Rough figures, taken from calculations and perturbed at random

| Crystal | Space group | System | Theory | Remark | Result |
|---|---|---|---|---|---|
| monoclinic HfO2 | P21/c | scandium at a hafnium site beside a nitrogen atom occupying an oxygen site | approximate HSE06 | N_O–Sc_Hf(+4) has rearranged away from the named sites; N_O–Sc_Hf(+3) has rearranged away from the named sites | E_C − ε(+4/+3) 4.97 eV |
| hafnon, HfSiO4 | - | Hf vacancy | approximate HSE06 | - | transition level below conduction band (0/-2) 5.47 eV |